Approximate values from a learned model for real and hypothetical materials (not simulated directly)

formula, symmetry, system, method, formation energy E_f [eV]
Zr6Si, P4/nbm, "neutral Si vacancy, Si-rich", ML-DFT-r2SCAN, 3.31
Au5In3, "C2/c, monoclinic", "neutral Au vacancy defect, at the Au-rich extreme", ML-DFT-r2SCAN, 0.22
O5SrTi2, "Pnma, orthorhombic", "neutral O vacancy defect, at the O-rich extreme", ML-DFT-r2SCAN, 5.59
AuInMg2S4, "I-42m, tetragonal", "neutral Mg vacancy defect, at the Mg-rich extreme", ML-r2SCAN+rVV10, 5.25
MgV2O6, C2/c, "neutral Mg vacancy, Mg-rich", ML-DFT-r2SCAN, 10.13
CuMn2NiTe4, "I-42m, tetragonal", "neutral Cu vacancy defect, at the Cu-rich extreme", ML-DFT-r2SCAN, 0.67
MgO11Zr5, "P4bm, tetragonal", "neutral Mg vacancy defect, at the Mg-rich extreme", ML-DFT-r2SCAN, 8.47
Mo6Te8Th, "R-3, rhombohedral", "neutral Te vacancy defect, at the Te-rich extreme", ML-DFT-r2SCAN, 2.76
AcZr6Nb3Al3Cu2, P-4m2, "neutral Al vacancy, Al-rich", ML-DFT-r2SCAN, 3.18
La5Y3Sb8, R-3m, "neutral Y vacancy, Y-rich", ML-r2SCAN+rVV10, 5.66
ordered Sn1.5Ge1.5N4, "R-3m, rhombohedral", "neutral Sn vacancy defect, at the Sn-rich extreme", ML-DFT-r2SCAN, 5.77
Ir2Ni4Pr, "P42/mnm, tetragonal", "neutral Pr vacancy defect, at the Pr-rich extreme", ML-DFT-r2SCAN, 4.70
AlPdZr, "Amm2, orthorhombic", "neutral Al vacancy defect, at the Al-rich extreme", ML-DFT-r2SCAN, 2.63
Be2Cr16Fe6O33, "P1, triclinic", "neutral O vacancy defect, at the O-rich extreme", ML-r2SCAN+U, 5.09
LiN4Ti6, "Cmcm, orthorhombic", "neutral N vacancy defect, at the N-rich extreme", ML-DFT-r2SCAN, 3.86
ordered Mg0.75Cd0.25Ga2O4, "P-4m2, tetragonal", "neutral O vacancy defect, at the O-rich extreme", ML-DFT-r2SCAN, 4.74
N4PTi3, "I-43m, cubic", "neutral N vacancy defect, at the N-rich extreme", ML-DFT-r2SCAN, 0.76
C2SbSnTi4, "P-6m2, hexagonal", "neutral C vacancy defect, at the C-rich extreme", ML-DFT-r2SCAN, 2.87
CuO6RhV, "P-421m, tetragonal", "neutral O vacancy defect, at the O-rich extreme", ML-DFT-r2SCAN, 0.67
Bi3Cr3S8Ti, "Amm2, orthorhombic", "neutral Cr vacancy defect, at the Cr-rich extreme", ML-r2SCAN+rVV10, 2.20
InAl7N8, Cm, "neutral N vacancy, N-rich", ML-DFT-r2SCAN, 4.44
AgDyTe2, "P21/c, monoclinic", "neutral Te vacancy defect, at the Te-rich extreme", ML-r2SCAN+rVV10, 2.36
AlIrScZn, "P4mm, tetragonal", "neutral Ir vacancy defect, at the Ir-rich extreme", ML-DFT-r2SCAN, 1.95
Na6Ni4O19, "I23, cubic", "neutral Na vacancy defect, at the Na-rich extreme", ML-DFT-r2SCAN, 3.78
C6Cu3MgSe4, "P-3m1, trigonal", "neutral C vacancy defect, at the C-rich extreme", ML-DFT-r2SCAN, 3.67
GaHgTe2, "I-42d, tetragonal", "neutral Ga vacancy defect, at the Ga-rich extreme", ML-r2SCAN+rVV10, 0.75
GeLa2, "P63/mmc, hexagonal", "neutral La vacancy defect, at the La-rich extreme", ML-DFT-r2SCAN, 1.02
Cu3O12Ru4Y, "Im-3, cubic", "neutral Y vacancy defect, at the Y-rich extreme", ML-DFT-r2SCAN, 7.79
B2CPt2Y, "I4/mmm, tetragonal", "neutral B vacancy defect, at the B-rich extreme", ML-DFT-r2SCAN, 0.85
AlAs4Ge2Ru, "I-4, tetragonal", "neutral Ru vacancy defect, at the Ru-rich extreme", ML-DFT-r2SCAN, 1.33
Ce2NIr3, R-3m, "neutral N vacancy, N-rich", ML-DFT-r2SCAN, 2.33
Ni8Mn4OS11, P63mc, "neutral O vacancy, O-rich", ML-DFT-HSE06, 3.38